Estimates for ideal, clean interfaces

When inverse perovskite Ti₃AlN(100)/tetragonal Zr₂Ni(211) is calculated with ML-r2SCAN+rVV10, the work of separation is 3.43 J/m².
When hexagonal HfB₂(10-11)/tetragonal MoSi₂(001) is calculated with ML-r2SCAN+rVV10, the work of separation is 3.4 J/m².
When cubic PtSn₂(110)/CsCl-type HoMg(110) is calculated with ML-r2SCAN+rVV10, the work of separation is 2.36 J/m².
When body-centered cubic Li(110)/tetragonal Pd₄Se(110) is calculated with ML-r2SCAN+rVV10, the work of separation is 2.94 J/m².
We ran ML-r2SCAN+rVV10 on a CuZn(110)/Y₂SiO₅(−111) (X2 oxyorthosilicate structure) stack (remark: this method failed a lab check: a work of adhesion's change between two substrates) and found that its work of separation is 0.98 J/m².
We ran ML-r2SCAN+rVV10 on Im-3m Nb(110) on Pbcn W2C(111) and found that its work of separation is 4.7 J/m².
When tetragonal FePt(001)/orthorhombic PtGe₂(110) is calculated with ML-r2SCAN+rVV10, the work of separation is 3.43 J/m².
When C2/c LuNbO4(22-1) on I4/mcm SrS2(100) is calculated with ML-r2SCAN+rVV10, the work of separation is 1.03 J/m².
We ran ML-r2SCAN+rVV10 on hexagonal VB₂(10-12)/B32 LiGa(110) and found that its work of separation is 2.77 J/m².
When Fd-3m Bi2Sn2O7(110) on I-42d CuAlS2(110) is calculated with ML-r2SCAN+rVV10, the work of separation is 0.95 J/m².
We ran ML-r2SCAN+rVV10 on a Pd(111)/ZnF₂(110) (rutile structure) stack (remark: this method failed a lab check: a work of adhesion's change between two substrates) and found that its work of separation is 0.77 J/m².
We ran ML-r2SCAN+rVV10 on tetragonal Nb₄O₅(100)/CsCl-type TbMg(111) and found that its work of separation is 3.12 J/m².
When tetragonal Mo₂B(001)/cubic La(100) is calculated with ML-r2SCAN+rVV10, the work of separation is 2.95 J/m².
We ran ML-r2SCAN+rVV10 on tetragonal MgF₂(100)/orthorhombic CaBr₂(110) and found that its work of separation is 0.56 J/m².
We ran ML-r2SCAN+rVV10 on hexagonal Zr₅Si₃(0001)/full-Heusler Co₂FeAl(111) and found that its work of separation is 4.15 J/m².
When Fe(110) on ZnTiO3(0001) (ilmenite structure) is calculated with ML-r2SCAN+rVV10 (remark: this method failed a lab check: a work of adhesion's change between two substrates), the work of separation is 1.38 J/m².